Compound	Space group	System	Method	Remark	Result
Zr5Ge3Ba(11-22) surface	P63/mcm, no. 193	-	ML-r²SCAN	-	surface formation energy 1.2 J/m2
amorphous Si79La21 oxide	-	-	an ML model of a learned potential	-	specific mass 3.1 g/cm3
(SF3)(BF4)	I23	-	ML-HSE06+D3	-	predicted electronic band gap 7.9 eV
ordered Zn0.5Cd0.5Te(201) surface	P4/mmm, no. 123	-	ML-r²SCAN+rVV10	-	work function φ 5.0 eV
F-43m ScPtSb(110) on P63/mmc MoS2(0001)	-	-	ML-r²SCAN+rVV10 with HSE06 band edges	-	valence-band edge of ScPtSb above that of MoS2 1.2 eV
hafnium (Hf)	P63/mmc, no. 194	dilute limit of Bi doping	ML-r²SCAN	-	solution energy relative to the elemental solute -0.2 eV
Ba2Hf5Al12P3Pd4	P-4m2, no. 115	-	ML-r²SCAN	-	Drude plasma frequency 2.8 eV
YBS3O12	C2/c, no. 15	Zr substitutional on Y, under the most favorable growth conditions for the defect	ML-r²SCAN with HSE06 band edges	further charges may be stable	formation energy with the Fermi level at midgap 1.6 eV